Properties predicted by machine learning (not first-principles results)

Sr/Al2O3, with 7 O/nm² at the interface by ML-DFT (r2SCAN) (remark: a learned potential made the glass) => ideal work of separation with unrelaxed surfaces 2.44 J/m^2
largely disordered TaSr/HfSiO4, with 2 O/nm² at the interface by ML-DFT (r2SCAN) (remark: a learned potential made the glass) => ideal work of separation with unrelaxed surfaces 2.84 J/m^2
largely disordered AuTi on amorphous HfO2 with 7 O/nm² between them by ML-DFT (r2SCAN) (remark: a learned potential made the glass) => ideal work of separation with unrelaxed surfaces 3.87 J/m^2
Zr3Sr/ZrO2, with 4.5 O/nm² at the interface by ML-DFT (r2SCAN) (remark: a learned potential made the glass) => ideal work of separation with unrelaxed surfaces 3.54 J/m^2
WMo/SiO2 by ML-DFT (r2SCAN) (remark: a learned potential made the glass) => ideal work of separation with unrelaxed surfaces 1.85 J/m^2
largely disordered Mg3Nb/HfO2 by ML-DFT (r2SCAN) (remark: a learned potential made the glass) => ideal work of separation with unrelaxed surfaces 2.46 J/m^2
SrLu/SiO2 by ML-DFT (r2SCAN) (remark: a learned potential made the glass) => ideal work of separation with unrelaxed surfaces 3.08 J/m^2
Pb3Pt on amorphous Al2O3 with 2 O/nm² between them by ML-DFT (r2SCAN) (remark: a learned potential made the glass) => ideal work of separation with unrelaxed surfaces 1.17 J/m^2
crystalline Pd3Zr/ZrO2, with 4.5 O/nm² at the interface by ML-DFT (r2SCAN) (remark: a learned potential made the glass) => ideal work of separation with unrelaxed surfaces 4.13 J/m^2
YHf/ZrO2 by ML-DFT (r2SCAN) (remark: a learned potential made the glass) => ideal work of separation with unrelaxed surfaces 4.37 J/m^2
crystalline Co3HfC4 on amorphous HfSiO4 with 4.5 O/nm² between them by ML-DFT (r2SCAN) (remark: a learned potential made the glass) => ideal work of separation with unrelaxed surfaces 1.87 J/m^2
crystalline Hf3PdN4/HfO2 by ML-DFT (r2SCAN) (remark: a learned potential made the glass) => ideal work of separation with unrelaxed surfaces 2.38 J/m^2
MoNi/HfO2, with 7 O/nm² at the interface by ML-DFT (r2SCAN) (remark: a learned potential made the glass) => ideal work of separation with unrelaxed surfaces 2.69 J/m^2
crystalline W3HfN4/SiO2 by ML-DFT (r2SCAN) (remark: a learned potential made the glass) => ideal work of separation with unrelaxed surfaces 0.73 J/m^2
crystalline Mo3ScN4/HfO2 by ML-DFT (r2SCAN) (remark: a learned potential made the glass) => ideal work of separation with unrelaxed surfaces 2.17 J/m^2
largely disordered Zr3Ni/HfO2 by ML-DFT (r2SCAN) (remark: a learned potential made the glass) => ideal work of separation with unrelaxed surfaces 3.86 J/m^2
Mo3V/SiO2 by ML-DFT (r2SCAN) (remark: a learned potential made the glass) => ideal work of separation with unrelaxed surfaces 1.89 J/m^2
ZrNb/Al2O3 by ML-DFT (r2SCAN) (remark: a learned potential made the glass) => ideal work of separation with unrelaxed surfaces 3.43 J/m^2
crystalline NbTiN2/Al2O3, with 4.5 O/nm² at the interface by ML-DFT (r2SCAN) (remark: a learned potential made the glass) => ideal work of separation with unrelaxed surfaces 3.78 J/m^2
largely disordered NiTa/ZrO2, with 4.5 O/nm² at the interface by ML-DFT (r2SCAN) (remark: a learned potential made the glass) => ideal work of separation with unrelaxed surfaces 3.55 J/m^2
CoZn/Al2O3 by ML-DFT (r2SCAN) (remark: a learned potential made the glass) => ideal work of separation with unrelaxed surfaces 0.84 J/m^2
crystalline Zr3Ti on amorphous Al2O3 by ML-DFT (r2SCAN) (remark: a learned potential made the glass) => ideal work of separation with unrelaxed surfaces 4.11 J/m^2
SrV on amorphous ZrO2 by ML-DFT (r2SCAN) (remark: a learned potential made the glass) => ideal work of separation with unrelaxed surfaces 3.09 J/m^2
crystalline MoWN2/Al2O3, with 2 O/nm² at the interface by ML-DFT (r2SCAN) (remark: a learned potential made the glass) => ideal work of separation with unrelaxed surfaces 2.60 J/m^2
crystalline W3ZrC4/HfO2 by ML-DFT (r2SCAN) (remark: a learned potential made the glass) => ideal work of separation with unrelaxed surfaces 1.83 J/m^2
crystalline HfZrC2/Al2O3, with 2 O/nm² at the interface by ML-DFT (r2SCAN) (remark: a learned potential made the glass) => ideal work of separation with unrelaxed surfaces 3.19 J/m^2
crystalline Sc3Zr/HfO2 by ML-DFT (r2SCAN) (remark: a learned potential made the glass) => ideal work of separation with unrelaxed surfaces 4.42 J/m^2
crystalline MoScN2/ZrO2 by ML-DFT (r2SCAN) (remark: a learned potential made the glass) => ideal work of separation with unrelaxed surfaces 2.20 J/m^2
crystalline TiZr on amorphous Al2O3 by ML-DFT (r2SCAN) (remark: a learned potential made the glass) => ideal work of separation with unrelaxed surfaces 4.23 J/m^2
HfPd/HfO2, with 4.5 O/nm² at the interface by ML-DFT (r2SCAN) (remark: a learned potential made the glass) => ideal work of separation with unrelaxed surfaces 4.10 J/m^2
crystalline MgMo on amorphous ZrO2 by ML-DFT (r2SCAN) (remark: a learned potential made the glass) => ideal work of separation with unrelaxed surfaces 2.76 J/m^2
largely disordered Zr3Al/HfO2 by ML-DFT (r2SCAN) (remark: a learned potential made the glass) => ideal work of separation with unrelaxed surfaces 3.65 J/m^2